Estimated by a model fitted to DFT

We ran estimated HSE06 on Ag on Ga's site next to Mn on Ga's site in zinc-blende GaAs [F-43m] and found that its complex binding energy (> 0 is attractive) for (Ag_Ga–Mn_Ga)[-3] formed from Ag_Ga[-2] + Mn_Ga[-1] is -0.52 eV.

When vacancy-mediated Re diffusion on the Si sublattice in diamond-cubic elemental silicon (singly positive) is calculated with ML-estimated r2SCAN, the migration barrier is 2.18 eV.

When the complex formed by substitutional W on the Hf site and Li at an interstitial site in monoclinic hafnium(IV) oxide is calculated with ML-estimated HSE06, the complex binding energy (> 0 is attractive) for (W_Hf–Li_i)[+3] formed from W_Hf[+2] + Li_i[+1] is -0.2 eV.

We ran ML-estimated HSE06 on the complex formed by substitutional Cu on the B site and an As-site vacancy in zinc-blende boron monoarsenide (remark: shallow levels aren't counted) and found that its E(-1/-2) - E_VBM is 1.64 eV.

When the complex formed by substitutional Ge on the Al site and C at an interstitial site in α-aluminum(III) oxide is calculated with ML-HSE06 (remark: shallow levels aren't counted), the E(+1/0) - E_VBM is 4.45 eV.

When the complex formed by substitutional Na on the Al site and substitutional Zr on the Al site in wurtzite aluminium nitride is calculated with ML-HSE06 (remark: shallow levels aren't counted), the E(-1/-2) - E_VBM is 5.57 eV.

We ran surrogate HSE06 on Se on O's site next to Ti on La's site in hexagonal La2O3 [P-3m1] and found that its complex binding energy (> 0 is attractive) for neutral defects is 0.83 eV.

We ran surrogate HSE06 on the complex formed by a Si-site vacancy and F at an interstitial site in low quartz (silicon(IV) oxide) and found that its complex binding energy (> 0 is attractive) for (V_Si–F_i)[+1] formed from V_Si[0] + F_i[+1] is 2.89 eV.

We ran surrogate HSE06 on the complex formed by substitutional K on the W site and substitutional O on the Se site in 2H-tungsten(IV) selenide [P6_3/mmc, No. 194] and found that its complex binding energy (> 0 is attractive) for (K_W–O_Se)[-1] formed from K_W[-1] + O_Se[0] is 1.41 eV.

When vacancy-mediated Ta diffusion on the Si sublattice in 4H-carborundum (singly negative) is calculated with ML-HSE06, the migration barrier is 4.84 eV.

We ran ML-estimated HSE06 on interstitial Cr diffusion in garnet Y3Al5O12 (doubly positive) and found that its migration barrier is 0.91 eV.

When the complex formed by substitutional Be on the Y site and H at an interstitial site in cubic yttrium sesquioxide [Ia-3, No. 206] is calculated with ML-HSE06 (remark: shallow levels aren't counted), the E(+1/0) - E_VBM is 0.94 eV.

When interstitial S diffusion in zinc-blende ZnSe (doubly positive) is calculated with ML-estimated HSE06, the migration barrier is 0.95 eV.

We ran ML-estimated r2SCAN on vacancy-mediated W diffusion on the In sublattice in bixbyite diindium trioxide (doubly negative) and found that its migration barrier is 3.08 eV.

When Fe on Si's site next to a vacancy of Si in Si2N2O [Cmc21] is calculated with ML-predicted HSE06 (remark: shallow levels aren't counted), the E_CBM - E(-5/-6) is 0.81 eV.

We ran ML-HSE06 on Mg on Ge's site next to interstitial Fe in rutile GeO2 [P42/mnm] (remark: shallow levels aren't counted) and found that its E(+1/0) - E_VBM is 1.61 eV.

We ran estimated HSE06 on the complex formed by substitutional Hf on the Zn site and a Te-site vacancy in zinc-blende ZnTe (remark: shallow levels aren't counted) and found that its E(+2/+1) - E_VBM is 1.37 eV.

When the complex formed by Cr at an interstitial site and H at an interstitial site in zinc-blende ZnS is calculated with estimated HSE06 (remark: shallow levels aren't counted), the E_CBM - E(+3/+2) is 2.94 eV.

We ran ML-HSE06 on the complex formed by substitutional Li on the In site and substitutional Sn on the Ga site in CuAu-type In0.5Ga0.5As (compositionally ordered alloy) and found that its complex binding energy (> 0 is attractive) for Fermi energy at mid-gap is 0.56 eV.

When the complex formed by substitutional Se on the Ge site and F at an interstitial site in zinc-blende Si0.5Ge0.5 (compositionally ordered alloy) is calculated with ML-HSE06, the complex binding energy (> 0 is attractive) for (Se_Ge–F_i)[-1] formed from Se_Ge[0] + F_i[-1] is 0.44 eV.

We ran surrogate HSE06 on the complex formed by substitutional In on the Hf site and a Zr-site vacancy in ordered Hf0.5Zr0.5O2 [Pc, No. 7] (compositionally ordered alloy) and found that its complex binding energy (> 0 is attractive) for (In_Hf–V_Zr)[+1] formed from In_Hf[+1] + V_Zr[0] is 1.1 eV.

When the complex formed by substitutional Mg on the Be site and Na at an interstitial site in α-beryllium monoxide is calculated with ML-HSE06, the complex binding energy (> 0 is attractive) for (Mg_Be–Na_i)[+1] formed from Mg_Be[0] + Na_i[+1] is 0.07 eV.

When interstitial Ti diffusion in zinc-blende cadmium(II) telluride (net charge +4) is calculated with ML-r2SCAN, the migration barrier is 1.32 eV.

We ran ML-predicted HSE06 on Y on Mo's site next to interstitial Ni in 2H-MoS2 [P63/mmc] and found that its complex binding energy (> 0 is attractive) for (Y_Mo–Ni_i)[0] formed from Y_Mo[-1] + Ni_i[+1] is 0.74 eV.